crystal, space group, case, method, remark, result
In-doped Pd at 750 K, -, -, ML-r²SCAN, -, segregation free energy at grain boundaries (ΔF_seg) -0.09 eV
ThSnC, "P21/m, no. 11", "neutral vacancy on the carbon sublattice, C-rich regime", ML-r²SCAN, -, energy of formation 1.38 eV
Tl2PtCl6 (100) [Fm-3m] covered by BaCu2Se2 (001) [Pnma], -, -, ML-r²SCAN+rVV10, this method failed a lab check, interfacial work of separation 0.48 J m⁻²
Sc4Zr6ThCeC2N2, "P21/m, no. 11", -, ML-r²SCAN, -, B0 96 GPa
ZnCoBiS4, P4122, -, ML-r²SCAN+U, -, effective mass of electrons 0.72 mₑ
MgO2H2 (0001) [P-3m1] covered by Fe3Al (110) [Fm-3m], -, -, ML-r²SCAN+rVV10 with HSE06 band edges, this method failed a lab check, electron Schottky barrier 4.79 eV
VAlCaO5, "C2/c, no. 15", vacancy on the oxygen sublattice, ML-r²SCAN with HSE06 band edges, further charges may be stable, (-/0) level relative to the valence band maximum 3.56 eV
MgCu8Ba7O16, "Cm, no. 8", -, ML-r²SCAN+U, -, estimated bandgap energy 0.76 eV